According to ML-DD-RSH-CAM, a vanadium-on-magnesium substitution in triclinic dimagnesium diborate (remark: further charges may be stable) has a trap level E<sub>t</sub> − E<sub>v</sub> (0/-) of 7.7 eV.
According to ML-HSE06 with spin–orbit coupling, Si<sub>1−x</sub>Ge<sub>x</sub> (x = 0.4375)/Si<sub>1−x</sub>Ge<sub>x</sub> (x = 0.28125), pseudomorphic on Ge(001) (remark: this method failed a lab check) has a ΔE<sub>v</sub> (first layer relative to the second layer) of 0.1 eV.